Rough figures, taken from calculations and perturbed at random.

As for F on S's site next to P on S's site in 2H-MoS2 (P63/mmc), the transition level above valence band (0/-1) with approximate r²SCAN comes out at 0.98 eV.
At the approximate r²SCAN with hybrid band edges level, the hole barrier for a-Ge₀.₆Al₀.₄O₁.₁N₀.₄₇ deposited on 1L WS₂ (remark: a learned potential made the glass; this method failed its lab check) is about 2.59 eV.
The predicted lowest energy found relative to the nearest pair (charge -3, 4.94 Å apart) for Mg on Zr's site next to N on O's site in monoclinic ZrO2 (P21/c), using approximate r²SCAN, is -0.32 eV.
For the segregation energy from the bulk of substitutional Se on Si site 8, coordinated by 5 Ti and 3 Si, on the film side of the interface between Si and amorphous Ti₀.₅₀Si₀.₅₀ (wide sample 9), approximate r²SCAN (VASP, relaxed, k points: 3) yields about -1.65 eV.
Question: For interstitial O at the Ge/Si₀.₂₅Ge₀.₇₅(001) interface (1.59×10¹⁴ per cm²) (remark: the alloy is an ordered stand-in), what is the shift of the band offsets (Ge less Si0.25Ge0.75) in approximate r²SCAN? Answer: -0.06 eV.
For the Al₀.₉₃₇₅Ga₀.₀₆₂₅As/AlAs₀.₂₅P₀.₇₅ interface on GaAs(001), approximate HSE06 + SOC gives the hole barrier from the first layer into the second as about 0.31 eV.
With approximate HSE, the transition level below conduction band (-4/-5) for Al on Hf's site next to Ta on Hf's site in HfZrO4 (Pc, an ordered alloy) (remark: some electrons of Al_Hf–Ta_Hf(-4) may be the host's own; Al_Hf–Ta_Hf(-4) may not be converged; some electrons of Al_Hf–Ta_Hf(-5) may be the host's own; Al_Hf–Ta_Hf(-5) may not be converged) is about 0.3 eV.
Result for a solid solution of copper in ruthenium at a temperature of 700 K, approximate r²SCAN level, segregation energy at the deepest site: about -0.59 eV.
Our approximate r²SCAN estimate of the upper bound on the migration barrier (in all three dimensions) for migration of the Fe interstitial in monoclinic Al₂O₃ (C2/m, θ-phase, q = +3, unpaired electrons: 5) is about 1.4 eV.
Note that the approximate HSE binding energy (positive if they attract) (between neutral defects) for W on In's site next to Zr on In's site in bixbyite In2O3 (Ia-3) is about -0.54 eV.
As for the C_O–Ti_Hf complex in monoclinic ZrHfO₄ (Pc, an ordered alloy) (remark: the host may rearrange around C_O–Ti_Hf(+6); C_O–Ti_Hf(+6) may not be converged), the metastable transition level above valence band (+6/+5) with approximate r²SCAN comes out at 1.6 eV.
Turning to Se substituting for As or P at the In₀.₅Al₀.₅As/InP(001) interface (1.43×10¹⁴ per cm²), the approximate HSE segregation energy (from the interior of In0.5Al0.5As) amounts to -0.1 eV.
In this work, the solute-vacancy binding energy (positive if they attract) for vacancy-assisted diffusion of substitutional Re on Ta sites in cubic Ta (Im-3m, bcc) at the approximate r²SCAN level is about 0.2 eV.
Method: approximate HSE; property: binding energy (positive if they attract) (N_O(0) + S_O(+1) → N_O–S_O(+1)); structure: the N_O–S_O complex in alpha-quartz SiO₂ (P3₂21); value: about 1.8 eV.
Entry for vacancy-assisted diffusion of substitutional Zn on Mo sites in cubic Mo (Im-3m, bcc): approximate r²SCAN activation energy of diffusion = 4.26 eV.
The value we adopt for the approximate HSE06 + SOC segregation energy from the bulk of Sb for Ge in plane 4 (site 3, with 2 Ge and 2 Si as neighbours) at a contact of amorphous Ti0.50(Si,Ge)0.50 on Si0.5Ge0.5, sample 22 is -0.26 eV.
